Machine-learning estimates, not calculations

4H-SiC, Be at an interstitial site as a nearest neighbour of one H atom in an interstitial position; ML-predicted HSE06; binding energy for all-neutral constituents 2.02 eV
MgO in Fm-3m, N_O-Li_i complex; surrogate HSE06; binding energy (attraction positive) for N_O(0) + Li_i(+1) → N_O–Li_i(+1) 0.14 eV
alpha-quartz SiO2 in P3221, I on O's site next to a vacancy of O; estimated HSE06 (remark: shallow levels aren't counted); thermodynamic charge transition level (0/-1) from the valence band 7.18 eV
2H-AlN, nearest-neighbor pair of a Ni_i interstitial and an Al interstitial; ML-HSE06; binding energy (positive if they attract) (Al_i(+2) + Ni_i(0) → Al_i–Ni_i(+2)) 0.85 eV
hafnon (HfSiO4), Zn substituting for Si next to a vacancy on the Si site; ML-estimated HSE06; binding energy (positive if they attract) (Zn_Si(-2) + v_Si(0) → Zn_Si–v_Si(-2)) 0.46 eV
SnO2 in P42/mnm, migration of interstitial S, rutile, charge 0; surrogate HSE06; long-range migration barrier 0.87 eV
bulk 2H-MoS2, nearest-neighbour configuration of W occupying one Mo site and Cr at an interstitial site; ML-HSE06 (remark: shallow levels aren't counted); transition level above valence band (+1/0) 1.3 eV
InGaZnO4 in P2/m, one Y atom in place of a host Zn atom immediately neighbouring Li substituting for Zn, an ordered alloy; ML-predicted HSE06 (remark: shallow levels aren't counted); +1/0 level, VBM-referenced 0.27 eV
bixbyite In2O3, nearest-neighbor pair of interstitial carbon and titanium in place of one indium atom; ML-HSE06; binding energy with the Fermi level at mid-gap -0.76 eV
monoclinic HfO2 in P21/c, Cu_i defect with a vacant O site as its nearest neighbour; estimated HSE06 (remark: shallow levels aren't counted); 0/-1 level relative to the VBM 4.93 eV
bixbyite Y2O3, Be on Y's site next to Hf on Y's site; ML-HSE06; complex binding energy for total charge 0 0.5 eV
zinc-blende BAs, As at a B site paired with Nb on the B site; ML-predicted HSE06; charge-conserving binding energy for As_B(+1) + Nb_B(+1) → As_B–Nb_B(+2) 0.17 eV